Machine-learning estimates, not calculations

Task: estimate the ML-estimated r²SCAN+rVV10 result for fcc Co(111) on a cubic LuMg(100) substrate.
Answer: ideal work of separation 3.48 J/m²

Q: What does ML-estimated r²SCAN+rVV10 give for tetragonal MnPd(101) on a rock-salt LiF(100) substrate (remark: this method failed a lab check: work of separation)?
A: The ideal work of separation is 0.52 J/m².

Q: What does ML-estimated r²SCAN+rVV10 give for I4/mcm Hf2Si(211) on I4/mcm TiSb2(101)?
A: The ideal work of separation is 2.79 J/m².

Q: What does ML-estimated r²SCAN+rVV10 give for orthorhombic Ti₆Ge₅(110) on a cubic Fe(110) substrate?
A: The ideal work of separation is 4.31 J/m².

Q: What does ML-estimated r²SCAN+rVV10 give for tetragonal HfSiS(001) on a rock-salt HoS(100) substrate?
A: The ideal work of separation is 0.84 J/m².

Task: estimate the ML-estimated r²SCAN+rVV10 result for tetragonal CuAu(110) on a rhombohedral RbErS₂(0001) substrate (remark: this method failed a lab check: work of separation).
Answer: ideal work of separation 0.37 J/m²

Task: estimate the ML-estimated r²SCAN+rVV10 result for monoclinic Pt₆Si₅(001) on a Chevrel-phase Mo₃Te₄(101̄1) substrate.
Answer: ideal work of separation 1.27 J/m²

Q: What does ML-estimated r²SCAN+rVV10 give for hexagonal TiB₂(101̄2) on a cubic TbHg(110) substrate?
A: The ideal work of separation is 3.05 J/m².

Task: estimate the ML-estimated r²SCAN+rVV10 result for cubic LaPt₂(100) on a cubic LiBr(100) substrate (remark: this method failed a lab check: work of separation).
Answer: ideal work of separation 0.63 J/m²

Task: estimate the ML-estimated r²SCAN+rVV10 result for tetragonal Pd₄Se(110) on a tetragonal Nb₅Te₄(110) substrate.
Answer: ideal work of separation 2.28 J/m²

Task: estimate the ML-estimated r²SCAN+rVV10 result for hexagonal Ru(101̄0) on a monoclinic AsS₂(100) substrate (remark: this method failed a lab check: work of separation).
Answer: ideal work of separation 3.31 J/m²

Q: What does ML-estimated r²SCAN+rVV10 give for cubic Nb₃Sn(111) on a hexagonal Ru₇B₃(0001) substrate?
A: The ideal work of separation is 5.46 J/m².